* amorphous Se27S73: ML-r2SCAN+D3 (remark: a learned potential made the glass) formation energy 0.04 eV/atom
* amorphous Y40Al33Si27 oxide: ML-DFT-r2SCAN (remark: a learned potential made the glass) formation energy -3.36 eV/atom
* amorphous Ta₀.₄₈Sc₀.₂₇Si₀.₂₅O₁.₀₅N₀.₇: ML-DFT-r2SCAN (remark: a learned potential made the glass) formation energy -2.28 eV/atom
* amorphous Si₆₃As₃₁Se₆ (at.%): ML-r2SCAN+D3 (remark: a learned potential made the glass) formation energy -0.26 eV/atom
* amorphous Si₀.₅₉Al₀.₂₇La₀.₁₄O₁.₂₆N₀.₃₆: ML-DFT-r2SCAN (remark: a learned potential made the glass) formation energy -2.63 eV/atom
* amorphous Y₀.₄₄Si₀.₃₆Al₀.₁₄Ti₀.₀₆O₁.₀₈N₀.₄₂: ML-DFT-r2SCAN (remark: a learned potential made the glass) formation energy -2.80 eV/atom
* amorphous Ge₂₄As₈Sb₁₇Te₄₃Se₈ (at.%): ML-r2SCAN+D3 (remark: a learned potential made the glass) formation energy 0.03 eV/atom
* amorphous Si₀.₆₃Al₀.₂₉Ti₀.₀₈O₁.₄₉N₀.₂₄: ML-DFT-r2SCAN (remark: a learned potential made the glass) formation energy -2.67 eV/atom
* amorphous As15Ge12S73: ML-r2SCAN+D3 (remark: a learned potential made the glass) formation energy -0.10 eV/atom
* amorphous Ga₂₆Sb₂₇Se₄₇ (at.%): ML-r2SCAN+D3 (remark: a learned potential made the glass) formation energy -0.36 eV/atom
* amorphous Si63La29Y8 oxide: ML-DFT-r2SCAN (remark: a learned potential made the glass) formation energy -3.24 eV/atom
* amorphous Si₆As₁₃Sb₁₉Se₁₆S₄₆ (at.%): ML-r2SCAN+D3 (remark: a learned potential made the glass) formation energy -0.22 eV/atom
* amorphous As₃₇Te₁₀Se₅₃ (at.%): ML-r2SCAN+D3 (remark: a learned potential made the glass) formation energy 0.00 eV/atom
* amorphous Al₂O₃–SrO (86.9 mol% Al₂O₃, 13.1 mol% SrO): ML-DFT-r2SCAN (remark: a learned potential made the glass) formation energy -3.13 eV/atom
* amorphous Ge₂₄Si₂₄Te₁₉S₃₃ (at.%): ML-r2SCAN+D3 (remark: a learned potential made the glass) formation energy -0.20 eV/atom
* amorphous As₁₀Sb₃₂Se₅₈ (at.%): ML-r2SCAN+D3 (remark: a learned potential made the glass) formation energy -0.14 eV/atom
* amorphous Si₀.₉₃La₀.₀₇O₁.₀₂N₀.₆₃: ML-DFT-r2SCAN (remark: a learned potential made the glass) formation energy -2.17 eV/atom
* amorphous Si₀.₆₄Ta₀.₃₆O₁.₇₅N₀.₂₉: ML-DFT-r2SCAN (remark: a learned potential made the glass) formation energy -2.60 eV/atom
* amorphous Y54Sc40Si6 oxide: ML-DFT-r2SCAN (remark: a learned potential made the glass) formation energy -3.47 eV/atom
* amorphous Ge₃₂Sb₁₀Te₅₈ (at.%): ML-r2SCAN+D3 (remark: a learned potential made the glass) formation energy 0.03 eV/atom
* amorphous Si₀.₅₁Sr₀.₄₉O₀.₈N₀.₄₇: ML-DFT-r2SCAN (remark: a learned potential made the glass) formation energy -2.40 eV/atom
* amorphous Ge24As36Si19Sb21: ML-r2SCAN+D3 (remark: a learned potential made the glass) formation energy -0.03 eV/atom
* amorphous Al₈Sb₇Se₈₅ (at.%): ML-r2SCAN+D3 (remark: a learned potential made the glass) formation energy -0.09 eV/atom
* amorphous Si₁₆As₁₈S₆₆ (at.%): ML-r2SCAN+D3 (remark: a learned potential made the glass) formation energy -0.29 eV/atom